* NbCoRh (space group P6_3/mmc, No. 194): ML-r²SCAN imaginary part of the interband dielectric function at 1 eV 35.6